Surrogate-model predictions

ML-r²SCAN+rVV10 run on WC(11-20)/Rb2PtCl6(110) (remark: this method failed a lab check: work of separation) finished: work of separation = 1.2 J/m^2
ML-r²SCAN+rVV10 run on Pm-3m RuAl(100) on R-3m NaHF2(11-20) (remark: this method failed a lab check: work of separation) finished: work of separation = 0.9 J/m^2
ML-r²SCAN+rVV10 run on BAs(111)B/BaTiSi3O9(0001) finished: work of separation = 1.31 J/m^2
ML-r²SCAN+rVV10 run on TaC(100)/PrMg2(100) finished: work of separation = 2.2 J/m^2
ML-r²SCAN+rVV10 run on TbHg(100)/CoCr2O4(100) (remark: this method failed a lab check: work of separation) finished: work of separation = 4.02 J/m^2
ML-r²SCAN+rVV10 run on R-3m RbHoSe2(11-20) on Fd-3m Ge(100) finished: work of separation = 0.91 J/m^2
ML-r²SCAN+rVV10 run on P213 CoSi(110) on Pnma IrSi(101) finished: work of separation = 3.32 J/m^2
ML-r²SCAN+rVV10 run on ScPt(110)/V5Si3(110) finished: work of separation = 3.1 J/m^2
ML-r²SCAN+rVV10 run on Ta2GaC(0001)/VIr3(100) finished: work of separation = 6.77 J/m^2
ML-r²SCAN+rVV10 run on NbIr3(100)/Ti2GaC(0001) finished: work of separation = 6.49 J/m^2
ML-r²SCAN+rVV10 run on Pnma NiGe(101) on P6/mmm YCu5(10-10) finished: work of separation = 2.94 J/m^2
ML-r²SCAN+rVV10 run on ThTe(110)/CoSi2(110) finished: work of separation = 2.77 J/m^2